Surrogate-model predictions

{"formula": "monoclinic ZrO2", "sg": "P21/c", "case": "Ti on Zr's site next to Ti on Zr's site", "xc": "estimated HSE06", "remark": "shallow levels aren't counted", "ε(-1/-2) − E_V [eV]": 3.96}
{"formula": "C", "sg": "Fd-3m", "case": "interstitial Be next to interstitial F", "xc": "ML-predicted HSE06", "complex binding energy for total charge -1 [eV]": 0.76}
{"formula": "BeO", "sg": "P63mc", "case": "Zr_i [+4], wurtzite", "xc": "ML-estimated r2SCAN", "migration barrier [eV]": 2.58}
{"formula": "zinc-blende InP", "sg": "F-43m", "case": "Ga_P substitutional defect and the Co interstitial side by side", "xc": "ML-estimated HSE06", "reaction energy gain for Ga_P(-2) + Co_i(+1) → Ga_P–Co_i(-1) [eV]": 0.95}
{"formula": "α-quartz SiO2", "case": "Sb replacing a Si atom next to a Cu atom at an interstitial site", "xc": "ML-HSE06", "neutral-state association energy [eV]": 3.88}
{"formula": "monoclinic HfO2", "case": "Cd occupying one Hf site adjacent to a single La atom replacing Hf", "xc": "estimated HSE06", "remark": "shallow levels aren't counted", "transition level above valence band (0/-1) [eV]": 0.87}
{"formula": "CuAu-I ordered InGaAs2", "sg": "P-4m2", "case": "nearest-neighbor pair of an In_i interstitial and a Ge_In substitution, an ordered alloy", "xc": "surrogate HSE06", "remark": "shallow levels aren't counted", "+2/0 thermodynamic level (from VBM) [eV]": 0.57}
{"formula": "beta-Ga2O3", "sg": "C2/m", "case": "interstitial C atom next to the Be_i defect", "xc": "ML-estimated HSE06", "complex binding energy with E_F at mid-gap [eV]": -0.82}